Machine-learning estimates, not calculations

NbPd₃(112) on top of Sr₂Ru₃O₁₀(100) / ML-r2SCAN+rVV10 / interfacial work of separation: 2.9 J m⁻²
IrO₂(101) on top of Ta₃AlC₂(0001) / ML-r2SCAN+rVV10 / interfacial work of separation: 5.7 J m⁻²
ZrIr₃(100) on top of Ir₃Si₄(100) / ML-r2SCAN+rVV10 / interfacial work of separation: 5.6 J m⁻²
Co(0001)/B-terminated aluminium diboride-type YB₂(0001) interface / ML-r2SCAN+rVV10 (remark: this method has passed no lab check, and failed one on pairs that react) / interfacial work of separation: 5.6 J m⁻²
Nb₃Sn(111) on top of Ga(100) / ML-r2SCAN+rVV10 / interfacial work of separation: 3.3 J m⁻²
Pm-3n V3Sb(110) on R-3 Mo3Te4(11-20) / ML-r2SCAN+rVV10 / interfacial work of separation: 3 J m⁻²
NiSi(001) on top of TlInS₂(0001) / ML-r2SCAN+rVV10 (remark: this method failed a lab check: work of separation) / interfacial work of separation: 0.6 J m⁻²
MnAl(001) on top of Hf(101̄1) / ML-r2SCAN+rVV10 / interfacial work of separation: 4 J m⁻²